# Approximate values from a learned model for possibly hypothetical materials (not simulated directly)

Li3Al6CuP2S8 (space group I41/a), (101) surface / ML-r2SCAN+rVV10 / ionization energy 4.93 eV
AgGa5Se8 (silver gallium selenide) (space group C2), (10-2) slab / ML-DFT (r2SCAN) / ionization energy 5.82 eV